Approximate values: calculated results with some random noise added.

Evaluating the work of separation for PdCoO2(0001) on KLaTe2(10-14) (remark: this method failed a lab check: work of separation) with approximate r²SCAN+rVV10 gives about 2.0 J/m².
For the transition level above valence band (+8/+6) for a carbon–sulfur defect pair (CO–SO) in monoclinic HfO2 (remark: the host may rearrange around C_O–S_O(+8); C_O–S_O(+8) may not be converged; C_O–S_O(+6) may not be converged; a level of C_O–S_O may be missing), the approximate HSE06 value is about 0.62 eV.
For a ZnSiAs2(101)/tetragonal GeO2(110) heterostructure, the valence offset (film less substrate) at the approximate r²SCAN+rVV10 with HSE06 band edges level of theory is about 3.42 eV.
In approximate HSE06, the binding energy (positive if they attract) (Fermi level at mid-gap) associated with a hydrogen–hydrogen defect pair (H_i–H_i) in anatase TiO2 (#141) is 0.27 eV.
The approximate HSE06 migration barrier (in all three dimensions) for migration of the N_S–v_S pair in ZnS (#216, zinc-blende, charge state +1) is 2.94 eV.
In approximate HSE06, the binding energy (positive if they attract) (Al_Si(-1) + B_Si(0) → Al_Si–B_Si(-1)) associated with an aluminum–boron defect pair (AlSi–BSi) in zircon-type HfSiO4 (remark: Al_Si–B_Si can rearrange into a lower defect) is about 0.24 eV.
This section concerns Ga on Al's site next to Si on Al's site in θ-Al2O3 (C2/m), whose binding energy (positive if they attract) (Ga_Al(0) + Si_Al(+1) → Ga_Al–Si_Al(+1)) in approximate r2SCAN is 0.19 eV.
In the case of Ni in Ru at 700 K, the free energy of segregation to grain boundaries from approximate r2SCAN is about -0.47 eV.
System: an aluminum–tin defect pair (AlSi–SnSi) in alpha-quartz SiO2 (#154); functional: approximate HSE06; binding energy (positive if they attract) (between neutral defects): 0.2 eV.
